compound & space group & method & ΔE$_{ads}$(CH$_{3}$) at the RPBE level [eV] \\
\hline
(101)-oriented Ag$_{3}$Au$_{2}$Sr surface & P4/nmm, no. 129 & ML-RPBE & 0.96 \\